Machine-learning estimates for materials that may not exist.

Task: estimate the ML-HSE06 on a learned potential's paths result for sulfur hopping between interstitial positions in orthorhombic YS₂ (yttrium disulfide) (Immm) (path: the easiest).
Answer: diffusion energy barrier 0.68 eV

Q: What does ML-r²SCAN give for orthorhombic AlLiS₃Zn (Immm)?
A: The optical dielectric constant calculated with r2SCAN is 5.31.

Task: estimate the ML model of a dielectric-dependent hybrid + SOC result for the interface of BaTiO₃ with LaAl₀.₂₅Sc₀.₇₅O₃, strained to SrHf₀.₅Ti₀.₅O₃ (001) (remark: this method failed a lab check).
Answer: barrier height for electrons going from BaTiO₃ to LaAl₀.₂₅Sc₀.₇₅O₃ 2.85 eV

Q: What does ML-HSE give for C14Li13As3O4S (P-1)?
A: The predicted bandgap is 1.75 eV.

Q: What does ML-r2SCAN+U+rVV10 and HSE06 give for monoclinic Cl₂F₄Rb₂Te (C2/m)?
A: The total (electronic + ionic) dielectric constant is 7.5.

Q: What does ML-HSE give for the (101) face of monoclinic AsO₄Tm (P2₁/m) (from the bulk band edges) (remark: 4f levels left out)?
A: The ionization potential is 8.87 eV.

Task: estimate the ML-r²SCAN result for the (230) face of orthorhombic AsBe₃InTe₃ (Pmn2₁).
Answer: ionization potential 5.38 eV

Q: What does ML-r²SCAN give for tetragonal Cu₂ZnSnS₄ (CZTS) (P4̄2c) (at T = 300 K)?
A: The phonon thermal conductivity of the isotopically pure crystal is 9.7 W/mK.

Q: What does ML-r²SCAN give for trigonal Ge₂Ni₆Pd₇Pt₇ (P3)?
A: The predicted bandgap is 0.00 eV.

Q: What does ML-r²SCAN give for orthorhombic CsO₅OsSr₂ (Immm)?
A: The m_h is 8.3 m₀.

Q: What does ML-r2SCAN+rVV10 with HSE06 band edges give for Y₂MoO₆(100) on Sc₂Si₂O₇(110)?
A: The barrier height for holes going from Y₂MoO₆ to Sc₂Si₂O₇ is 1.14 eV.

Q: What does ML-r2SCAN+rVV10 give for Ba₀.₅₃Se₀.₂₆S₀.₂₁ glass (remark: a learned potential made the glass)?
A: The Young's modulus is 31.0 GPa.